Estimated by a model fitted to DFT

Crystal	Theory	Remark	Work of separation (WoS) [J m-2]
niobium disilicide (0001) (P6222) on top of cadmium selenide (10-10) (P63mc)	ML-estimated r2SCAN+rVV10	this method failed a lab check: work of separation	1.24
barium magnesium fluoride (010) (Cmc21) on top of silica(100) (I-42d)	ML-estimated r2SCAN+rVV10	-	1.38
Fm-3m HfC(100) on Fm-3m ZrN(100)	ML-estimated r2SCAN+rVV10	-	4.12
F-43m AlAs(111)A on R-3m KNdS2(0001)	ML-estimated r2SCAN+rVV10	-	0.44
tungsten(110) (Im-3m) on top of Ti3InN(111) (Pm-3m)	ML-estimated r2SCAN+rVV10	-	5.16
molybdenum dioxide (10-1) (P21/c) on top of platinum tetrafluoride (100) (Fdd2)	ML-estimated r2SCAN+rVV10	this method failed a lab check: work of separation	1.48
CaNb2O4(010) (Pbcm) on top of indium fluoride (01-12) (R-3c)	ML-estimated r2SCAN+rVV10	-	1.69
Zr3Ge(100) (P42/n) on top of ZrPtGe(100) (Pnma)	ML-estimated r2SCAN+rVV10	-	3.54
P-6m2 LiPd(10-10) on Pnnm CuSe2(010)	ML-estimated r2SCAN+rVV10	-	1.76
potassium(100) (Im-3m) on top of gadolinium tantalate (001) (P2/c)	ML-estimated r2SCAN+rVV10	this method failed a lab check: work of separation	0.79
Pm-3m FeNi3(110) on I4/mmm Pt2Si(112)	ML-estimated r2SCAN+rVV10	-	3.59
Pd4Se(110) (P-421c) on top of LaOS(110) (Cmce)	ML-estimated r2SCAN+rVV10	this method failed a lab check: work of separation	1.93